Estimated by a model fitted to DFT

According to surrogate r²SCAN+rVV10, P213 PdGa(100) on Cmcm FeAl6(111) has a W_sep of 2.66 J/m^2. At the surrogate r²SCAN+rVV10 level, a film of AlN(10-10) on GaTe(20-1) shows a W_sep of 0.35 J/m^2.